# Surrogate-model predictions for materials that may not exist

We ran an ML model of the study of a defect (r²SCAN, against HSE06's band edges, with one trapped carrier's self-interaction removed) on a zinc-on-manganese substitution in MnLi2S3 (space group C2/m, no. 12) (remark: further charges may be stable) and found that its defect's formation energy in mid-gap, under the growth that favours it is 1.7 eV.